| compound | space group | functional | result |
|---|---|---|---|
| Ti2Rh2SiSn | No. 122 | ML-DFT-r2SCAN | electron effective mass m* 0.98 mₑ |
| Ti3Ru2(102) surface | No. 123 | ML-DFT-r2SCAN | WF 4.26 eV |